Machine-learning estimates, not calculations

surrogate r²SCAN+rVV10 gives Pm-3n Nb3Au (100) on P4/mmm TiAlN2 (001) [rock salt (100)] a work per unit area to separate the interface into two free surfaces of 2.96 J/m².

surrogate r²SCAN+rVV10 gives Pca2_1 HfO2 (110) on Pnma Ca2Si (001) a work per unit area to separate the interface into two free surfaces of 2.04 J/m².

surrogate r²SCAN+rVV10 predicts that I-42d MgGeP2 (100) on P-3m1 CaI2 (0001) has a work per unit area to separate the interface into two free surfaces of 0.16 J/m².

surrogate r²SCAN+rVV10 predicts that Fm-3m LiI (100) on Cmcm BaZnOS (010) has a work per unit area to separate the interface into two free surfaces of 0.38 J/m².

surrogate r²SCAN+rVV10 gives P42/mnm IrO2(110) on Fd-3m ScNi2(100) a work per unit area to separate the interface into two free surfaces of 4.44 J/m².

surrogate r²SCAN+rVV10 predicts that the TiN (001)/PbWO4 (101) interface (remark: this method failed a lab check: a work of adhesion's change between two substrates) has a reversible work per unit area to separate the interface into two free surfaces of 0.96 J/m².

surrogate r²SCAN+rVV10 gives Pm-3m MgAg (111) on Pm-3m ScRh3 (111) a work per unit area to separate the interface into two free surfaces of 2.7 J/m².

surrogate r²SCAN+rVV10 predicts that Im-3m Nb (110) on R-3c Ga2O3 (0001) (remark: this method failed a lab check: work of separation) has a work per unit area to separate the interface into two free surfaces of 2.12 J/m².

surrogate r²SCAN+rVV10 gives Pnnm CrB4 (101) on I4_1/a SrWO4 (001) (remark: this method failed a lab check: work of separation) a work per unit area to separate the interface into two free surfaces of 1.03 J/m².

surrogate r²SCAN+rVV10 gives P6_222 NbGe2 (0001) on P-6m2 GaSe (0001) (remark: this method failed a lab check: work of separation) a work per unit area to separate the interface into two free surfaces of 0.6 J/m².

surrogate r²SCAN+rVV10 gives Pm-3m TiRe (100) on I4/mcm Ta2Si (211) a work per unit area to separate the interface into two free surfaces of 5.6 J/m².

surrogate r²SCAN+rVV10 predicts that P6/mmm NbAu2 (11-20) on P4/mmm FePt (101) has a work per unit area to separate the interface into two free surfaces of 3.74 J/m².

surrogate r²SCAN+rVV10 predicts that I4/mmm SrGa4 (112) on I4/mmm TiGa3 (001) has a work per unit area to separate the interface into two free surfaces of 2.09 J/m².

surrogate r²SCAN+rVV10 predicts that Fd-3m NdMg2 (111) on P-3m1 Hf2N2S (0001) (remark: this method failed a lab check: work of separation) has a work per unit area to separate the interface into two free surfaces of 2 J/m².

surrogate r²SCAN+rVV10 predicts that I-42m Cu2CdSnS4 (001) on Cmcm Sr3Sn2O7 (100) has a work per unit area to separate the interface into two free surfaces of 0.72 J/m².

surrogate r²SCAN+rVV10 predicts that Cmcm ZrTe5 (010) on Im-3m W (111) has a work per unit area to separate the interface into two free surfaces of 1.91 J/m².

surrogate r²SCAN+rVV10 predicts that Cmcm LaRh (111) on P2_1/c ZrO2 (11-1) (remark: this method failed a lab check: work of separation) has a work per unit area to separate the interface into two free surfaces of 1.29 J/m².

surrogate r²SCAN+rVV10 predicts that Cu(001) on La-ended La2SiO5(010) (X1 oxyorthosilicate structure) (remark: this method failed a lab check: a work of adhesion's change between two substrates) has a reversible work per unit area to separate the interface into two free surfaces of 0.96 J/m².

surrogate r²SCAN+rVV10 gives Cmce Ga(001) on Fm-3m Co2MnSi(110) a work per unit area to separate the interface into two free surfaces of 2.66 J/m².

surrogate r²SCAN+rVV10 gives R-3m Bi3Se4 (0001) on Pm-3m CuAu3 (111) a work per unit area to separate the interface into two free surfaces of 0.74 J/m².

surrogate r²SCAN+rVV10 gives I4/mmm TiAl3 (001) on P6_3/m Si3N4 (10-10) (remark: this method failed a lab check: work of separation) a work per unit area to separate the interface into two free surfaces of 2.81 J/m².

surrogate r²SCAN+rVV10 predicts that Fm-3m Rb2SnCl6 (100) on Fm-3m LiF (100) has a work per unit area to separate the interface into two free surfaces of 0.15 J/m².

surrogate r²SCAN+rVV10 gives P6/mmm TaB2 (10-11) on Fd-3m Fe3O4 (110) a work per unit area to separate the interface into two free surfaces of 2.65 J/m².

surrogate r²SCAN+rVV10 predicts that Fm-3m ZrC (100) on R-3c IrF3 (10-14) (remark: this method failed a lab check: work of separation) has a work per unit area to separate the interface into two free surfaces of 2.72 J/m².